Estimated by a model fitted to DFT

Q: What does surrogate DFT-HSE06 give for a complex of beryllium in an interstitial position and beryllium at a substitutional site in diamond (carbon) (remark: shallow levels aren't counted)?
A: The charge-state transition level (-1/0) referenced to the VBM is 2.25 eV.

Q: What does estimated DFT-HSE06 give for a complex of chlorine in an interstitial position and carbon in an interstitial position in c-silicon (remark: shallow levels aren't counted)?
A: The charge-state transition level (-1/0) referenced to the VBM is 0.99 eV.

Task: estimate the estimated DFT-HSE06 result for In on Hf's site next to a vacancy of Hf in monoclinic HfO2 (P21/c) (remark: shallow levels aren't counted).
Answer: charge-state transition level (-3/-1) referenced to the VBM 2.12 eV

Q: What does ML-predicted DFT-HSE06 give for Y on Si's site next to interstitial Cl in 4H-SiC (P63mc) (remark: shallow levels aren't counted)?
A: The charge-state transition level (-2/0) referenced to the VBM is 2.79 eV.

Task: estimate the ML-estimated DFT-HSE06 result for a complex of an oxygen-for-sulfur substitution and a copper-for-molybdenum substitution in 2H-molybdenum disulphide (#194) (remark: shallow levels aren't counted).
Answer: charge-state transition level (-2/-1) referenced to the VBM 0.79 eV

Q: What does ML-predicted DFT-HSE06 give for Na on Ga's site next to Sn on Ga's site in wurtzite GaN (P63mc) (remark: shallow levels aren't counted)?
A: The charge-state transition level (0/+1) referenced to the VBM is 0.26 eV.

Task: estimate the estimated DFT-HSE06 result for a complex of a native silicon interstitial and a carbon-for-oxygen substitution in α-quartz silicon dioxide (remark: shallow levels aren't counted).
Answer: charge-state transition level (-1/0) referenced to the VBM 6.69 eV